Surrogate-model predictions for real and hypothetical materials:

orthorhombic SrLaO3 (space group Pnma) by ML-DFT-r2SCAN → vibrational Helmholtz free energy at 298 K -3 meV per atom
rhombohedral KErS2 (space group R-3m) by ML-DFT-r2SCAN → vibrational Helmholtz free energy at 298 K -20 meV per atom